Surrogate-model predictions

monoclinic HfO2, Se on O's site next to W on Hf's site by ML-predicted HSE06 => binding energy, neutral complex from neutral partners 0.67 eV
HfSiO4 (space group I41/amd), K substituting for Hf adjacent to a single Ni interstitial by ML-estimated HSE06 => binding energy (positive if they attract) (between neutral defects) 6.3 eV
α-quartz SiO2, Na_i defect adjacent to interstitial C by ML-predicted HSE06 => binding energy (positive if they attract) (C_i(-2) + Na_i(+1) → C_i–Na_i(-1)) 3.43 eV
calcium fluoride (space group Fm-3m, No. 225), chlorine substituting for fluorine neighboring vanadium in an interstitial position by surrogate HSE06 hybrid DFT => binding energy E_b for (Cl(F)–vanadium(i))^{0} formed from Cl(F)^{0} + vanadium(i)^{0} (energy released on pairing) 0.42 eV
wurtzite AlN, Mn_Al-Ti_Al complex by ML-HSE06 => complex binding energy for total charge -1 0.3 eV
diamond cubic Si (space group Fd-3m), S_Si substitution paired with a Mn atom at an interstitial site by surrogate HSE06 => pair binding energy (S_Si(+1) + Mn_i(+1) → S_Si–Mn_i(+2)) 0.78 eV
A-type La2O3, single Ca atom replacing La adjacent to a single K interstitial by ML-HSE06 => complex binding energy, Ca_La(-1) + K_i(+1) → Ca_La–K_i(0) 0.47 eV
ZrSiO4 (space group I41/amd), nearest-neighbor pair of an extra, interstitial sodium atom and tantalum in place of one silicon atom by estimated HSE06 => pair binding energy (Ta_Si(-1) + Na_i(+1) → Ta_Si–Na_i(0)) 1.06 eV
zinc-blende GaAs, substitutional As on the Ga site immediately neighbouring the Cr interstitial by ML-predicted HSE06 => neutral complex dissociation energy 0.91 eV
InGaZnO4 (space group P2/m), 1NN complex of substitutional Be on the In site with the Sn_In substitutional defect, an ordered alloy by surrogate HSE06 => binding energy of the +2 complex -0.2 eV
diamond, Cr_i defect immediately neighbouring Se at a site normally held by C by ML-predicted HSE06 => binding energy for all-neutral constituents 2.7 eV
bulk 2H-MoS2, nearest-neighbour pair of Ag at a site normally held by Mo and one Cu atom in an interstitial position by ML-HSE06 => binding energy (positive if they attract) (Fermi level at mid-gap) 1.05 eV
monoclinic ZrO2 (space group P21/c), Ga occupying one O site with Ca at a site normally held by Zr as its nearest neighbour by ML-predicted HSE06 => binding energy of the -1 complex 1.07 eV
wurtzite GaN (space group P63mc), Cu on Ga's site next to Nb on Ga's site by ML-HSE06 => charge-conserving binding energy for Cu_Ga(-2) + Nb_Ga(+1) → Cu_Ga–Nb_Ga(-1) 1.24 eV
β-Si3N4, Zr occupying one Si site directly beside C substituting for Si by estimated HSE06 => binding energy of the complex formed via C_Si(-2) + Zr_Si(0) → C_Si–Zr_Si(-2) 1.83 eV
rutile SnO2, complex of substitutional Al on the Sn sublattice and a F interstitial by ML-estimated HSE06 => binding energy associated with Al_Sn(0) + F_i(+1) → Al_Sn–F_i(+1) 0.93 eV
3C-SiC (space group F-43m), Mo_C-Ta_C complex by ML-estimated HSE06 => binding energy (positive if they attract) (Mo_C(0) + Ta_C(+1) → Mo_C–Ta_C(+1)) 0.38 eV
wurtzite ZnO, nearest-neighbour configuration of a single Ga atom replacing Zn and Y occupying one Zn site by surrogate HSE06 => pair binding energy (Ga_Zn(+1) + Y_Zn(+1) → Ga_Zn–Y_Zn(+2)) -0.43 eV
alpha-Al2O3 (space group R-3c), extra Cu atom between lattice sites with an interstitial F atom as its nearest neighbour by ML-predicted HSE06 => binding energy at E_F = the conduction band's bottom 0.2 eV
anatase TiO2 (space group I41/amd), nearest-neighbour pair of the N-on-O substitution and Be occupying one Ti site by ML-predicted HSE06 => complex binding energy, Be_Ti(-2) + N_O(+7) → Be_Ti–N_O(+5) 3.33 eV
zinc-blende AlAs (space group F-43m), substitutional calcium on the aluminum sublattice next to a Zr_Al substitution by surrogate HSE06 => complex binding energy with E_F at the valence band's top 0.11 eV
Hf0.5Zr0.5O2 in hafnia's polar orthorhombic form, with Hf and Zr in alternate (001) planes, W_Hf-Mn_i pair by ML-predicted HSE06 => charge-conserving binding energy for W_Hf(0) + Mn_i(0) → W_Hf–Mn_i(0) 0.74 eV
zinc-blende ZnS, Hf_Zn-Sn_Zn pair by surrogate HSE06 => binding energy (attraction positive) for Hf_Zn(0) + Sn_Zn(0) → Hf_Zn–Sn_Zn(0) 0.67 eV
zinc-blende CdTe (space group F-43m), Ca on Cd's site next to Hf on Cd's site by ML-HSE06 => binding energy for Ca_Cd(0) + Hf_Cd(+2) → Ca_Cd–Hf_Cd(+2) 0.06 eV